Machine-learning estimates, not calculations

formula, symmetry, system, functional, result
monoclinic ZrO2, P21/c, Ag on Zr's site next to interstitial O, surrogate HSE06 hybrid DFT, complex binding energy for (Ag_Zr-O_i)′′′′′ formed from Ag_Zr′′′ + O_i′′ (> 0 is attractive) -0.59 eV
monoclinic HfO2, -, N–F defect pair (N_i–F_i), ML-estimated HSE06 hybrid DFT, complex binding energy for (F_i-N_i)^• formed from F_i′ + N_i^•• (> 0 is attractive) 1.26 eV